Estimates for ideal, clean interfaces

## monoclinic Nb2O5(001) covered by tetragonal FeNi(001)
surrogate r2SCAN+rVV10 results
remark: this method failed a lab check: work of separation
work of separation: 2.08 J/m²

## body-centered cubic W(110) covered by orthorhombic Hf3AlN(010)
surrogate r2SCAN+rVV10 results
work of separation: 5.19 J/m²

## cubic Li2S(110) covered by tetragonal La2O2Te(101)
surrogate r2SCAN+rVV10 results
work of separation: 0.71 J/m²

## Pmc21 AlInN2(100) [wurtzite (11-20)] on C2/m Gd3BiO3(100)
surrogate r2SCAN+rVV10 results
work of separation: 1.96 J/m²

## full-Heusler Co2MnAl(111) covered by body-centered cubic W(111)
surrogate r2SCAN+rVV10 results
work of separation: 5.74 J/m²

## cubic CsBr(100) covered by rhombohedral CuGaO2(01-12)
surrogate r2SCAN+rVV10 results
work of separation: 0.47 J/m²

## NaCl-type TbAs(100) covered by L12 PaIr3(100)
surrogate r2SCAN+rVV10 results
work of separation: 3.56 J/m²

## anti-ThCr2Si2-type La2BiO2(101) covered by tetragonal TaRu(111)
surrogate r2SCAN+rVV10 results
work of separation: 2.65 J/m²

## Pa-3 CuS2(100) on R-3m Ba2NF(10-14)
surrogate r2SCAN+rVV10 results
remark: this method failed a lab check: work of separation
work of separation: 1.38 J/m²

## tetragonal ZnF2(110) covered by tetragonal Nb5Te4(110)
surrogate r2SCAN+rVV10 results
remark: this method failed a lab check: work of separation
work of separation: 0.68 J/m²

## Ta(110) deposited on TaSi2(11−21)
surrogate r2SCAN+rVV10 results
remark: this method has passed no lab check, and failed one on pairs that react
work of separation: 4.47 J/m²

## β-DyH2(111) covered by hexagonal close-packed Lu(0001)
surrogate r2SCAN+rVV10 results
work of separation: 1.99 J/m²

## orthorhombic Ru4Si3(001) covered by tetragonal CuAu(110)
surrogate r2SCAN+rVV10 results
work of separation: 3.1 J/m²

## orthorhombic KAuO2(010) covered by CsCl-type YAg(110)
surrogate r2SCAN+rVV10 results
remark: this method failed a lab check: work of separation
work of separation: 0.65 J/m²

## cubic PmPo(100) covered by tetragonal Pd4Se(001)
surrogate r2SCAN+rVV10 results
work of separation: 2.53 J/m²

## hexagonal Cr2AlC(0001) covered by hexagonal SrPd5(0001)
surrogate r2SCAN+rVV10 results
work of separation: 5.1 J/m²